Machine-learning estimates, not calculations

Calculations on a film of PaIr3(110) on Pd(111) with ML-predicted r2SCAN+rVV10 yield a work of interfacial separation of 4.19 J m-2.

With ML-predicted r2SCAN+rVV10, we obtain for a film of IrO2(101) on MgTe(10-10) (remark: this method failed a lab check: work of separation) a work of interfacial separation of 1.48 J m-2.

Calculations on a film of PrPt2(111) on Re(0001) with ML-predicted r2SCAN+rVV10 yield a work of interfacial separation of 3.96 J m-2.

Calculations on a film of tetragonal PbTiO3(100) on VFeSb(110) with ML-predicted r2SCAN+rVV10 yield a work of interfacial separation of 1.62 J m-2.

With ML-predicted r2SCAN+rVV10, we obtain for a film of Nb2B3(010) on Na2O(110) (remark: this method failed a lab check: work of separation) a work of interfacial separation of 1.94 J m-2.

Calculations on a film of BaAg2(011) on TaAs(001) with ML-predicted r2SCAN+rVV10 yield a work of interfacial separation of 1.8 J m-2.

Calculations on the berlinite-type AlPO4(10−12)/Mg(0001) interface with ML-predicted r2SCAN+rVV10 (remark: this method failed a lab check: a work of adhesion's change between two substrates) yield a work of separation (WoS) of 0.69 J m-2.

Calculations on a film of Sn(101) on CuMnAs(100) with ML-predicted r2SCAN+rVV10 yield a work of interfacial separation of 1.53 J m-2.